Surrogate-model predictions for known or invented materials (not calculations):

* In0.125Ga0.875Sb/In0.1875Al0.8125As on InP0.8125Sb0.1875(001): ML-HSE06+SOC (remark: this method failed a lab check) hole barrier from the first layer into the second 1.0 eV